# A fitted model's guesses for possibly hypothetical materials (not simulated directly)

MgNi2(AsO4)2 [R-3] was studied in ML-r2SCAN+U, where its highest phonon frequency ω_max equals 935 1/cm.
Within ML-r2SCAN+U, MgMn7BF23 [P-1] is found to have a highest phonon frequency ω_max of 979 1/cm.